Machine-learning estimates, not calculations

sapphire (Al2O3), B on Al's site next to Ge on Al's site
functional: ML-estimated HSE06
binding energy for all-neutral constituents: 0.49 eV

polar orthorhombic HfO2, Re on the Hf site next to a Zr_Hf substitution
functional: ML-estimated HSE06
binding energy with the Fermi level at the host's own trapped hole's level: -1.9 eV

4H-SiC, Ga_Si-Te_C pair
functional: estimated HSE06
binding energy when E_F lies at the conduction band's bottom: 0.39 eV

α-quartz SiO2, Sc at a Si site beside Ga on the O site
functional: ML-predicted HSE06
complex binding energy with E_F at the valence band's top: 4.86 eV